Compound & Space group & Theory & Shear modulus [GPa] \\
\hline
KNb4V2N7 & R-3m & ML-r2SCAN meta-GGA & 136 \\